Estimates, from a fitted model

K5VMn2F24 is characterized by an ML-estimated highest optical phonon frequency of 670 cm^-1.
SnO2S2N2 is characterized by an ML-estimated highest optical phonon frequency of 1519 cm^-1.
Na2GaCo3O8 is characterized by an ML-estimated highest optical phonon frequency of 723 cm^-1.